Source of all values: a machine-learned model estimating the named method's output, not calculations or measurements. Some random noise has been added.

Checked the ML-estimated DFT-HSE06 E_b for neutral pair from neutral constituents (isolated defects minus complex) for the Co(Ge)-Ca(Ge) associate in zinc-blende SiGe (an ordered alloy) and got 1.35 eV.
According to ML-estimated DFT-HSE06, the E_b (isolated defects minus complex) for neutral defects for the complex formed by N at a substitutional site and C at a substitutional site in Si equals about 0.9 eV.
For the complex formed by a Co-for-Ge substitution and a Zr interstitial defect in zinc-blende GeSi (atomically ordered alloy), we find the ML-estimated DFT-HSE06 E_bind for neutral pair from neutral constituents (positive means attraction) to be 2.25 eV.
Turning to a carbon–indium defect pair (C_i–In_Si) in Si, the ML-estimated DFT-HSE06 binding energy (positive if they attract) (between neutral defects) amounts to about 0.99 eV.
The ML-estimated DFT-HSE06 E$_{bind}$ for neutral pair from neutral constituents (energy cost of separating the pair) for F on Ge's site next to Sc on Si's site in zinc-blende SiGe (F-43m, an ordered alloy) is about 3.4 eV.
Result for an interstitial Cl atom adjacent to an interstitial Pd atom in Si, ML-estimated DFT-HSE06 level, binding energy (positive if they attract) (between neutral defects): 0.9 eV.
At the ML-estimated DFT-HSE06 level, the binding energy (positive if they attract) (between neutral defects) for a Hᵢ-Scᵢ pair in zinc blende SiGe (F-43m, cubic, compositionally ordered alloy) is 1.5 eV.
The binding energy (positive if they attract) (between neutral defects) for interstitial hydrogen paired with a substitutional antimony impurity in α-germanium, according to ML-estimated DFT-HSE06, is 0.44 eV.
For interstitial Au next to interstitial Zn in diamond-cubic Ge (Fd-3m), we find the ML-estimated DFT-HSE06 complex binding energy for neutral pair from neutral constituents (positive if bound) to be 1.5 eV.
Question: For a substitutional Cd impurity complexed with a vacancy in diamond cubic Si (Fd-3m, no. 227), what is the complex binding energy (neutral defects, isolated defects minus complex) in ML-estimated DFT-HSE06? Answer: about 2.6 eV.
Entry for a S substitutional complexed with a Si substitutional (S_Ge–Si_Ge) in diamond-cubic germanium (Fd3̄m): ML-estimated DFT-HSE06 pair binding energy (energy cost of separating the pair) for neutral pair from neutral constituents = 0.21 eV.
Note on H on Si's site next to interstitial Fe in zinc-blende SiGe (F-43m, an ordered alloy): binding energy (positive if they attract) (between neutral defects) with ML-estimated DFT-HSE06 is 2.8 eV.
What does ML-estimated DFT-HSE06 give for the E_bind for neutral pair from neutral constituents (isolated defects minus complex) of the Ag_{Ge}–Mnᵢ complex in zinc blende Si₀.₅Ge₀.₅ (an ordered alloy)? about 1.8 eV.
Entry for Ca at the Si position paired with the B interstitial in zinc-blende SiGe (ordered alloy): ML-estimated DFT-HSE06 pairing energy (energy released on pairing) for neutral defects = 3.47 eV.
Next is an interstitial vanadium atom paired with an interstitial vanadium atom in Si-I, where ML-estimated DFT-HSE06 puts the association energy for neutral defects (isolated defects minus complex) at 1.6 eV.
